* In3Se4S [P-1]: ML-r2SCAN + spin-orbit coupling coefficient α of the linear-in-k spin splitting in the conduction band 0.000 eV Å
* Cs2LiAlH6 [No. 166]: ML-r2SCAN shifted to the HSE06 gap estimated offset of the absorption onset above the band gap 0.90 eV
* Cs4Nd9Dy3Te16 [P63/mmc]: ML-GGA-PBEsol DOS(EF) 0.40 per eV per atom
* Ga17SiAg3Te29 (113) surface [No. 2]: ML-r2SCAN+rVV10 mean of the two principal surface stresses (tension positive) 0.2 N/m
* Nb3Au4Sn2 [No. 12]: ML-r2SCAN meta-GGA unscreened Drude plasma frequency ħω_p 3.2 eV
* Ca8SiSn3N8 [No. 21]: ML-r2SCAN meta-GGA Debye-averaged speed of sound 4.0 km s⁻¹
* AgInSiSe4 [No. 82]: ML-r2SCAN+rVV10 shifted to the HSE06 gap threshold energy for direct absorption of 1 per micrometer 2.5 eV
* O3Pd7P4 [No. 12]: ML-r2SCAN meta-GGA R(450 nm) 40 %
* Rb2AlBTe4 [P3]: ML-r2SCAN+rVV10 universal anisotropy 1.1
* Ca3Rh6RuB2 [P-1]: ML-r2SCAN meta-GGA ε2 at 2 eV excluding the intraband (Drude) term 18
* Mo2PdAu [No. 123]: ML-r2SCAN meta-GGA optical absorption per unit volume of a small spherical particle in water between 700 and 1350 nm 3.3 μm²/μm³
* BaRa5Se6 [C2/m], at 300 K: ML-r2SCAN+rVV10 lattice thermal conductivity at a grain size of 100 nm 2.3 W/mK
* 1T-CrSe2, neutral vacant selenium site, Se-rich growth conditions: ML-r2SCAN+rVV10 ΔM_tot 1.3 μ_B
* Hf2Nb7 [C2/m]: ML-r2SCAN meta-GGA second-order elastic constant C11 196 GPa
* CaPbMg14Te16 [No. 115]: ML-r2SCAN meta-GGA shear wave velocity 1.7 km s⁻¹
* Mn3Bi [No. 10]: ML-r2SCAN meta-GGA (remark: probably metallic, and in good metals electrons carry most of the heat) minimal lattice thermal conductivity (k_min) 0.52 W/mK